Machine-learning estimates, not calculations

bixbyite indium(III) oxide in No. 206, nitrogen-for-oxygen substitution adjacent to a vanadium interstitial defect / ML-HSE06 (remark: shallow levels aren't counted) / (4+/2+) thermodynamic transition level below the conduction band edge 2.02 eV
baddeleyite (zirconium dioxide), B_{Zr}–Hf_{Zr} / estimated HSE06 (remark: shallow levels aren't counted) / (+/0) thermodynamic transition level below the conduction band edge 4.52 eV
hexagonal lanthana, N_{O}–Co_{i} / ML-HSE06 (remark: shallow levels aren't counted) / (+/0) thermodynamic transition level below the conduction band edge 2.56 eV
diamond cubic Si in Fd-3m, Pd on Si's site next to interstitial N / estimated HSE06 (remark: shallow levels aren't counted) / (+/0) thermodynamic transition level below the conduction band edge 0.76 eV
cubic calcium fluoride, N_{F}–Y_{Ca} / ML-predicted HSE06 (remark: shallow levels aren't counted) / (+/0) thermodynamic transition level below the conduction band edge 6.52 eV
rhombohedral perovskite LAO, Fe_{La}–Lu_{Al} / estimated HSE06 (remark: shallow levels aren't counted) / (-/2-) thermodynamic transition level below the conduction band edge 0.45 eV
cassiterite (stannic oxide), Mn_{Sn}–S_{O} / ML-predicted HSE06 (remark: shallow levels aren't counted) / (3+/2+) thermodynamic transition level below the conduction band edge 1.66 eV
Si2N2O in Cmc21, Ga on O's site next to a vacancy of Si / estimated HSE06 (remark: shallow levels aren't counted) / (0/-) thermodynamic transition level below the conduction band edge 3.5 eV
alpha-Al2O3 in R-3c, Mg on Al's site next to Se on O's site / surrogate HSE06 (remark: shallow levels aren't counted) / (4+/2+) thermodynamic transition level below the conduction band edge 7.6 eV
ordered Hf0.5Zr0.5O2 in No. 7, La_{Hf}–Sc_{Hf}, long-range-ordered alloy / ML-estimated HSE06 (remark: shallow levels aren't counted) / (+/0) thermodynamic transition level below the conduction band edge 4.92 eV
InP (indium(III) phosphide), B_{In}–V_{P} / ML-HSE06 (remark: shallow levels aren't counted) / (0/-) thermodynamic transition level below the conduction band edge 0.05 eV
diamond (carbon), Li_{C}–Cr_{i} / estimated HSE06 (remark: shallow levels aren't counted) / (-/2-) thermodynamic transition level below the conduction band edge 0.75 eV
β-gallium(III) oxide, I_{O}–Ni_{i} / surrogate HSE06 (remark: shallow levels aren't counted) / (2+/+) thermodynamic transition level below the conduction band edge 1.36 eV
cubic boron arsenide, P_{B}–Si_{B} / estimated HSE06 (remark: shallow levels aren't counted) / (2+/+) thermodynamic transition level below the conduction band edge 1.03 eV
HfO2 in Pca21, Ta on Hf's site next to interstitial Cu / ML-HSE06 (remark: shallow levels aren't counted) / (-/2-) thermodynamic transition level below the conduction band edge 0.96 eV
4H-silicon carbide in No. 186, phosphorus-for-carbon substitution adjacent to a vanadium interstitial defect / surrogate HSE06 (remark: shallow levels aren't counted) / (4+/3+) thermodynamic transition level below the conduction band edge 2.96 eV